Estimated by a model fitted to DFT

Calculations on a nearest-neighbor pair of a sodium atom at an interstitial site and interstitial nitrogen in 4H-SiC with ML-estimated HSE06 yield a binding energy (positive if they attract) (Fermi level at mid-gap) of 0.88 eV. Calculations on N on O's site next to interstitial Fe in alpha-Al2O3 in R-3c with ML-predicted HSE06 yield a binding energy at E_F = the conduction band's bottom of 0.28 eV. With surrogate HSE06, we obtain for one Ti atom in place of a host Hf atom paired with one H atom in an interstitial position at nearest-neighbour distance in monoclinic HfO2 a binding energy for Ti_Hf(-1) + H_i(+1) → Ti_Hf–H_i(0) of 0.57 eV. Calculations on substitutional Te on the O sublattice next to an extra, interstitial Hf atom in HfZrO4 in Pc (an ordered alloy) with ML-estimated HSE06 yield a reaction energy gain for Te_O(0) + Hf_i(-1) → Te_O–Hf_i(-1) of 0.79 eV. With estimated HSE06, we obtain for a germanium atom occupying a gallium site beside substitutional carbon on the oxygen sublattice in monoclinic Ga2O3 a binding energy of the -1 complex of 1.61 eV. Calculations on La at a site normally held by Zr next to the Cl interstitial in monoclinic ZrO2 with surrogate HSE06 yield a binding energy (positive if they attract) (La_Zr(-1) + Cl_i(0) → La_Zr–Cl_i(-1)) of 0.54 eV. With ML-HSE06, we obtain for Se on Ge's site next to interstitial Mn in germanium a binding energy (positive if they attract) (Se_Ge(+2) + Mn_i(0) → Se_Ge–Mn_i(+2)) of 0.22 eV. Calculations on Hf at a site normally held by Ga adjacent to an empty N lattice site in wurtzite GaN with ML-HSE06 yield a pair binding energy (Hf_Ga(+1) + v_N(+1) → Hf_Ga–v_N(+2)) of -0.57 eV. With surrogate HSE06, we obtain for the B vacancy beside Cu replacing a B atom in BN in F-43m an energy released by the reaction Cu_B(+1) + v_B(0) → Cu_B–v_B(+1) of 2 eV.